Surrogate-model predictions

Ta₂N(0001)/BaAg₂(011) was studied in ML-r2SCAN+rVV10, where its work of separation (WoS) equals 2.2 J m⁻².